* C6H7ClO4S (space group P212121), (001) surface: ML-r²SCAN+rVV10 ionisation energy 6.38 eV
* YbIn2I6 (space group P42/m), (123) surface: ML-r²SCAN+rVV10 surface energy 0.22 J/m²
* Bi1 K1 Se2 (space group R-3m), point defect V(K)^×, K-rich: ML-r²SCAN+rVV10 defect formation enthalpy ΔH_f 3.34 eV
* amorphous SiO2/HfO2 gate stack with 75% Sc–25% C oxide dipole layer: ML-DFT-r2SCAN (remark: a learned potential made the glass; this method failed a lab check; the HfO2 is largely crystalline) threshold voltage shift ΔV_th -0.178 V
* Np1 Te4 Tl2 Y1 (space group P212121): ML-r²SCAN+rVV10 electron effective mass 1.28 m_0
* Nb-doped Mo at 700 K: ML-DFT-r2SCAN free energy of solute segregation to grain boundaries -0.12 eV
* Ni1 Pt3 V2 (space group Pmm2), (012) surface: ML-DFT-r2SCAN work function φ 4.84 eV
* Ag1 Cr1 O4 (space group P4/n), point defect V(O)^×, O-rich: ML-r²SCAN+U defect formation enthalpy ΔH_f 0.96 eV
* Mo1 O4 Sr1 (space group I41/a), point defect La(Sr), in the growth that favours it most: ML-r²SCAN with HSE06 band edges (remark: further charges may be stable) formation energy with the Fermi level at midgap -1.34 eV
* B10 Ba4 Eu3 O28 Sc4 (space group P-1): ML-DFT-r2SCAN r2SCAN-calculated ε_inf 3.81
* amorphous Ge37Si47Se16: ML-r²SCAN+rVV10 (remark: a learned potential made the glass) density ρ 4.03 g cm⁻³
* C6 Sc1 Ta3 Zr2 (space group C2/m), (131) surface: ML-DFT-r2SCAN E_ad of S using r²SCAN -1.31 eV
* Be2 S1 Se1 (space group P-42c), point defect V(S)^×, S-rich: ML-r²SCAN+rVV10 defect formation enthalpy ΔH_f 5.41 eV
* Li1 S1 Se1 Sm1 (space group R3m): ML-DFT-HSE06 (remark: 4f levels left out) predicted energy band gap 2.47 eV
* Ge2 Si1 (space group Pmma): ML-DFT-r2SCAN ε_∞ 14.5
* Co3 Ge2 Se2 (space group R-3m): ML-DFT-r2SCAN G 60 GPa
* amorphous B₄₀Ti₃₀Ta₁₈W₁₂: ML-DFT-r2SCAN (remark: a learned potential made the glass) formation energy E_f -0.30 eV atom⁻¹
* Cd2 Pd3 (space group Cmcm): ML-PBEsol + SOC bulk resistivity at room temperature 5.6 micro-ohm cm
* Sr3Bi2Se6 (space group R-3m), Co on Sr's site, in the growth that favours it most: ML-r²SCAN with HSE06 band edges (remark: further charges may be stable) formation energy with the Fermi level at midgap 0.93 eV
* AlSb/InxAl1−xAs (x = 0.5625) heterojunction on a (110) InP substrate: ML-HSE06 + SOC (remark: this method failed a lab check) valence band lineup (AlSb measured from In0.5625Al0.4375As) 0.74 eV
* Cu1 Ga1 Mg2 Se4 (space group I-4): ML-DFT-HSE06 predicted energy band gap 2.18 eV
* a-Hf–Al–Ti–O (27.9 at.% Hf, 4.1 at.% Al, 2 at.% Ti and 66 at.% O): ML-r²SCAN with HSE06's shift (remark: a learned potential made the glass; this method failed a lab check) predicted optical band gap E_g from the Tauc plot 4.52 eV
* In3La/Al2O3: ML-DFT-r2SCAN (remark: a learned potential made the glass; this method failed a lab check) EWF 3.54 eV
* Li2 Pb1 S3 (space group C2/c): ML-DFT-r2SCAN static dielectric constant ε_0 37.3